# Output of a DFT surrogate for known or invented materials (not first-principles results)

According to ML-r2SCAN with HSE06 band edges, Br on the O site in Ba1 Hf3 Mg3 O16 Y4 [R-3m, No. 166] (growth conditions most conducive to defect formation) (remark: further charges may be stable) has a ΔH_f (E_F = E_VBM + E_g/2) of 1.00 eV. According to ML-HSE06, Cu at an interstitial site in ordered MoSe0.5S1.5 [P3m1, No. 156] (remark: further charges may be stable) has a (+1/0) defect level above the top of the valence band of 1.16 eV. According to ML-HSE06, Al1 Ca1 Cl11 In2 Tl2 [Cmc2_1, No. 36] has a predicted E_gap of 4.30 eV. According to ML-r²SCAN, NdGaSb2 [C2221] has a room-temperature resistivity of 36.7 μΩ·cm. According to ML-r²SCAN, MoY on amorphous HfO2 with 4.5 O/nm² between them (remark: a learned potential made the glass) has a work of separation W_sep without relaxation of 3.52 J/m². According to ML-r²SCAN, Sr in Mo at 900 K has a ΔG_seg at grain boundaries of -2.20 eV. At the ML model of a dielectric-dependent hybrid + SOC level, β-Al0.75In0.5Ga0.75O3/β-(AlxGa1−x)2O3 (x = 0.25) (substrate: β-Al0.5In0.5GaO3(001)) (remark: this method failed a lab check) shows a valence band discontinuity ΔE_v (positive if higher in β-Al0.75In0.5Ga0.75O3) of -0.02 eV. At the ML-HSE06 + SOC level, InxGa1−xP (x = 0.8125)/AlAs1−xSbx (x = 0.4375) (substrate: GaP0.25Sb0.75(110)) (remark: this method failed a lab check) shows a conduction band discontinuity ΔE_c (positive if higher in AlAs0.5625Sb0.4375) of 0.76 eV. According to ML-r2SCAN+rVV10 with HSE06 band edges, interstitial Ag in Ag1 Te1 Tl1 [Pnma, No. 62] (growth conditions most conducive to defect formation) (remark: further charges may be stable) has a ΔH_f (E_F = E_VBM + E_g/2) of 0.72 eV. According to ML-r²SCAN, a neutral O vacancy in Na2Mo2O7 [P-6m2] (O-rich) has a ΔE_f of 3.34 eV. According to ML-HSE06, Sc on Zn's site in ZnInAlO4 [Cmcm] (remark: further charges may be stable) has a (+1/0) defect level above the top of the valence band of 3.32 eV. According to ML-r2SCAN, quasi-harmonic to first order, Cu3 Nb1 [P4/nmm, No. 129] has a r²SCAN orientation-averaged coefficient of linear thermal expansion at 300 K of 12.6 ppm/°C. According to ML-r2SCAN+U, FeV2O7 [P21/m] (remark: without LO-TO splitting) has a highest phonon wavenumber at q = 0 (without LO–TO splitting) of 1032 cm-1. According to ML-r²SCAN, amorphous Mo74N26 (remark: a learned potential made the glass; the modulus is about 15% above a fully relaxed glass's) has a tensile modulus of 211 GPa. According to ML-r2SCAN+rVV10 with HSE06 band edges, single-layer GaS in contact with Sn(101) (remark: this method failed a lab check) has a Schottky barrier Φ_n of 0.62 eV. At the ML model of a dielectric-dependent hybrid + SOC level, BaxPb1−xTiO3 (x = 0.5)/KTaxNb1−xO3 (x = 0.5) (substrate: PrScO3(001)) (remark: this method failed a lab check) shows a valence band discontinuity ΔE_v (positive if higher in Ba0.5Pb0.5TiO3) of 0.69 eV. According to ML-r2SCAN+U+rVV10, Co(HAsO3)2·2H2O [P2_1/c, No. 14] has an electron effective mass m* of 0.65 mₑ. At the ML-HSE06 level, amorphous Si76Y13La11 oxide (remark: a learned potential made the glass) shows a predicted E_g (with band tails) of 5.88 eV. At the ML-r2SCAN+rVV10 with HSE06 band edges level, the P4/mmm FeNi(100)/Pm-3m LaAlO3(110) contact (remark: this method failed a lab check) shows a Schottky barrier Φ_n of 0.97 eV. According to ML-r2SCAN+rVV10, monolayer GeSe on Fe(110) has an ideal work of separation (unrelaxed) of 3.29 J/m². At the ML-r2SCAN+rVV10 level, BSe (boron monoselenide) [R-3m, No. 166] (remark: without LO-TO splitting) shows a highest phonon wavenumber at q = 0 (without LO–TO splitting) of 949 cm-1. According to ML-r2SCAN+rVV10, I-42d CuGaSe2(110) covered by Fm-3m Co(110), coincidence cell 2 (remark: this method failed a lab check) has a W_sep of 2.19 J/m². At the ML-HSE06 + SOC level, InP0.75Sb0.25/Zn0.5625Mg0.4375S0.4375Te0.5625 on InAs(110) (remark: this method failed a lab check) shows a conduction band discontinuity ΔE_c (positive if higher in Zn0.5625Mg0.4375S0.4375Te0.5625) of 0.76 eV. At the ML-r2SCAN+rVV10 level, Cs2 Fr4 Te3 Tl3 [Fmmm, No. 69] shows a rigidity modulus of 5.3 GPa. At the ML-HSE06 + SOC level, Hg0.6875Cd0.0625Mg0.25S0.6875Te0.3125/HgxZn1−xTe (x = 0.0625) (substrate: AlAs0.25Sb0.75(001)) (remark: this method failed a lab check) shows a conduction band discontinuity ΔE_c (positive if higher in Hg0.0625Zn0.9375Te) of 1.53 eV. At the ML-r2SCAN+rVV10 level, Immm K2PtS2(011) covered by P2_1/m MoTe2(001) (remark: this method failed a lab check) shows a W_sep of 0.36 J/m². According to ML-r²SCAN, ordered Sr0.5Ca0.5P [P-62m, No. 189] has a rigidity modulus of 33.0 GPa. According to ML-r²SCAN, La4Rh2O5 [R3m] has a rigidity modulus of 41.0 GPa. At the ML-r²SCAN level, N-Zr-Ni glass (27 at.% Zr and 6 at.% Ni, balance N) (remark: a learned potential made the glass; the modulus is about 15% above a fully relaxed glass's) shows a tensile modulus of 132 GPa. According to ML-r2SCAN0, Cr1 Hf4 O32 Ti23 [Cm, No. 8] has a ΔH_f of -2.99 eV per atom. At the ML-HSE06 + SOC level, In0.0625Al0.8125Ga0.125As0.9375Sb0.0625/In0.0625Al0.3125Ga0.625As on Si(110) (remark: this method failed a lab check) shows a valence band discontinuity ΔE_v (positive if higher in In0.0625Al0.8125Ga0.125As0.9375Sb0.0625) of -0.13 eV. According to ML-r2SCAN+U, Ca2 O5 Pd1 Zn1 [Cmc2_1, No. 36] has an electron effective mass m* of 0.89 mₑ.